In place of calculations or measurements, all entries below give a machine-learned model's estimate of what the named method would yield. Some random noise has been added.

ML-HSE06 puts the binding energy of the added interstitial for an interstitial chlorine atom attached to a complex of one vacancy and one Sb on adjoining lattice sites in silicon (Si) (remark: all defects neutral) at 3.4 eV.
If ML-HSE06 is used for the complex formed by gallium on a lattice site and rhenium on a lattice site (GaGe–ReGe) in diamond-cubic Ge, the resulting binding energy (positive if they attract) (between neutral defects) is 0.1 eV.
This section concerns a substitutional magnesium atom at the boundary between Si(001) and a film of Ni₃Ge (Cu3Au type) (remark: an idealized interface), whose segregation energy (final minus initial energy as the dopant leaves the semiconductor interior for the best interface site) in ML-r2SCAN is -3.5 eV.
The table lists the ML-HSE06 binding energy of the complex for neutral defects (positive means attraction) for a vacancy of O next to interstitial Pd in ZrSiO4 (I41/amd) as 4.2 eV.
Modelling As on B's site next to interstitial N in h-BN (P63/mmc) with ML-HSE06, one finds that the binding energy Eb (isolated defects minus complex) for neutral defects is 3.2 eV.
ML-HSE06 | a single hafnium interstitial held at a cluster of three Se substituted next to a vacancy in diamond-cubic Ge (Fd-3m) | trapping energy (energy released when the neutral cluster binds one more neutral interstitial) | about 2.65 eV
Modelling N_O–Pt_i in cubic Y2O3 (Ia-3, No. 206) with ML-HSE06, one finds that the binding energy (positive if they attract) (between neutral defects) is 4.0 eV.
The ML-r2SCAN+rVV10 value of the relaxed work of adhesion for the Au(001)-on-SiO₂(101) (α-cristobalite structure) interface carrying an amount of magnesium equivalent to 0.93 ML (remark: this method failed a lab check: a work of adhesion's change between two substrates) is 0.7 J/m^2.
Our ML-r2SCAN estimate of the interfacial segregation energy (energy at the preferred interface site, taking the semiconductor interior as zero) for an extra fluorine atom between lattice sites at the junction of VSi₂ and SiGe(001) (remark: an idealized interface) is -1.4 eV.
